Estimates, from a fitted model

For each compound: ML-estimated thermionic work function [eV]; ML-estimated heat of formation [eV atom⁻¹]; ML-estimated elastic modulus [GPa]; ML-estimated modulus of rigidity [GPa]
K0.8Na0.2, 2.4 0.00 2.97 1.22
Ce0.2Pr0.8B6.2, 2.5 -0.50 275 115
HfCuInO3, 4.4 -2.26 141 55
TlBi0.39Sb0.61Te2 (R-3m), 4.8 -0.24 50.0 19.7
Cr0.6Re0.4O2 (P42/mnm), 5.0 -2.01 279 110
Nb2Te4Ge (P21/c), 4.5 -0.55 78 31.6
Cs5Sb11, 3.2 -0.40 18.6 7.3
PbPt2Co2Yb2, 3.7 -0.60 107 39.4